A fitted model's guesses (not calculations):

ML-r²SCAN+rVV10 run on cubic GeTe (100) on a Bi4O7 (010) substrate (remark: this method failed a lab check) finished: work of separation = 0.71 J/m²
ML-r²SCAN+rVV10 run on Sr4As2O (001) on an AlF3 (10-14) substrate, fit 2 (remark: this method failed a lab check) finished: work of separation = 0.96 J/m²
ML-r²SCAN+rVV10 run on F-43m HoNiSb(110) on Fm-3m Rh(111) (remark: this method failed a lab check) finished: work of separation = 3.54 J/m²
ML-r²SCAN+rVV10 run on HfN (100) on an YB2 (10-11) substrate, fit 4 (remark: this method failed a lab check) finished: work of separation = 2.30 J/m²
ML-r²SCAN+rVV10 run on TiN (100) on a Cu2O (110) substrate (remark: this method failed a lab check) finished: work of separation = 1.82 J/m²
ML-r²SCAN+rVV10 run on BaAgP (10-10) on a CaO2 (001) substrate (remark: this method failed a lab check) finished: work of separation = 0.79 J/m²
ML-r²SCAN+rVV10 run on InP (110) on a SnO2 (100) substrate (remark: this method failed a lab check) finished: work of separation = 0.95 J/m²
ML-r²SCAN+rVV10 run on Fm-3m TaN(100) on P4/mmm MnAl(001) (remark: this method failed a lab check) finished: work of separation = 2.69 J/m²
ML-r²SCAN+rVV10 run on InSe (0001) (P-6m2) on an AgInO2 (01-12) substrate (remark: this method failed a lab check) finished: work of separation = 0.40 J/m²
ML-r²SCAN+rVV10 run on Ti2AlC (0001) on a cubic CdS (110) substrate (remark: this method failed a lab check) finished: work of separation = 2.95 J/m²
ML-r²SCAN+rVV10 run on ZrSi2 (010) on a CaI2 (0001) substrate (remark: this method failed a lab check) finished: work of separation = 0.45 J/m²
ML-r²SCAN+rVV10 run on HoHg (100) on a Ta4N5 (001) substrate (remark: this method failed a lab check) finished: work of separation = 2.88 J/m²
ML-r²SCAN+rVV10 run on Si (100) on a BaTe (100) substrate (remark: this method failed a lab check) finished: work of separation = 0.79 J/m²
ML-r²SCAN+rVV10 run on Fm-3m LiBr(110) on P-3m1 CaCd2Sb2(0001) (remark: this method failed a lab check) finished: work of separation = 0.41 J/m²
ML-r²SCAN+rVV10 run on GaPO4 (0001) on a CrCl3 (0001) substrate (remark: this method failed a lab check) finished: work of separation = 0.30 J/m²
ML-r²SCAN+rVV10 run on Nb2O5 (001) on a rhombohedral Al2O3 (0001) substrate, fit 2 (remark: this method failed a lab check) finished: work of separation = 1.33 J/m²